* (001) Cl5 K1 Li1 Y1 surface in C2/c, from the bulk band edges: ML-r2SCAN+rVV10 ionization energy 7.73 eV
* (511) Ca1 S4 Sc2 surface in Fd-3m, from the bulk band edges: ML-r²SCAN ionization energy 5.89 eV
* (10-11) Au1 I2 Rb1 surface in R-3m, from the bulk band edges: ML-HSE06 ionization energy 6.34 eV
* (100) Cr1 Mn1 O8 P2 surface in P21/m, from the bulk band edges: ML-r2SCAN+U ionization energy 8.05 eV
* (0001) Cl1 H1 N1 Y1 surface in R-3m, from the bulk band edges: ML-r2SCAN+rVV10 ionization energy 6.91 eV
* (110) Al5 O12 Sc3 surface in Ia-3d, from the bulk band edges: ML-r²SCAN ionization energy 7.53 eV
* (100) Mg1 Nb1 O6 P1 surface in C2/c, from the bulk band edges: ML-HSE06 ionization energy 7.44 eV
* (112) N4 V1 Y1 surface in I41/a, from the bulk band edges: ML-HSE06 ionization energy 5.54 eV
* Sr3Sc4V6O24 in P-1, (010) surface, from the bulk band edges: ML-r2SCAN+U ionization energy 7.61 eV
* (31-1) K1 O8 P2 Ta1 surface in C2/m, from the bulk band edges: ML-HSE06 ionization energy 9.31 eV
* (201) Gd1 La1 Ni1 O6 Zn1 surface in P2/m, from the bulk band edges: ML-r²SCAN ionization energy 6.10 eV
* (01-12) Ca2 O8 Sr1 V2 surface in R-3, from the bulk band edges: ML-r²SCAN ionization energy 6.95 eV
* (10-1) Cd2 O8 Pd3 surface in C2/m, from the bulk band edges: ML-HSE06 ionization energy 7.43 eV
* (001) Li1 S3 Sb1 surface in Pnma, from the bulk band edges: ML-HSE06 ionization energy 6.47 eV
* (101) Ge5 Pb3 Se10 Sn2 surface in Fmm2, from the bulk band edges: ML-r2SCAN+rVV10 ionization energy 4.48 eV
* LiBeAsO4 in Pnma, (100) surface, from the bulk band edges: ML-r²SCAN ionization energy 6.83 eV
* BaMnTe2 in Cmcm, (111) surface, from the bulk band edges: ML-r2SCAN+rVV10 ionization energy 4.62 eV
* (111) Bi1 O4 V1 surface in P-1, from the bulk band edges: ML-HSE06 ionization energy 7.56 eV
* (11-20) In1 La3 O6 surface in R-3, from the bulk band edges: ML-HSE06 ionization energy 5.10 eV
* (100) Ba1 Ge1 O6 S1 surface in P21, from the bulk band edges: ML-HSE06 ionization energy 8.73 eV
* (101) As1 Ga1 In1 Sb1 surface in I-42d, from the bulk band edges: ML-HSE06 ionization energy 4.73 eV
* CsVF4 in P2/c, (11-1) surface, from the bulk band edges: ML-r2SCAN+U ionization energy 5.08 eV
* CrTaO4 in P21/c, (023) surface, from the bulk band edges: ML-r2SCAN+U ionization energy 7.08 eV
* (102) H4 N1 O2 P1 surface in P21/c, from the bulk band edges: ML-HSE06 ionization energy 7.12 eV
* (010) Pd1 Se4 Th2 surface in Fdd2, from the bulk band edges: ML-HSE06 ionization energy 5.62 eV
* (01-18) As1 La3 N2 Se3 surface in R3m, from the bulk band edges: ML-r2SCAN+rVV10 ionization energy 4.60 eV
* (010) Cs2 S7 Sb4 surface in P21/c, from the bulk band edges: ML-r2SCAN+rVV10 ionization energy 4.78 eV
* (201) Ge1 In2 Te4 surface in C2/m, from the bulk band edges: ML-HSE06 ionization energy 4.99 eV
* ZnSiP2 in I-42d, (001) surface, from the bulk band edges: ML-r²SCAN ionization energy 5.90 eV
* (001) silver dicyanamide surface in Cmmm, from the bulk band edges: ML-r²SCAN ionization energy 6.23 eV
* (10-11) Ca1 O6 Ta3 surface in R-3, from the bulk band edges: ML-HSE06 ionization energy 3.98 eV
* (11-1) Cu1 O7 Rb4 Si2 surface in Cc, from the bulk band edges: ML-HSE06 ionization energy 4.64 eV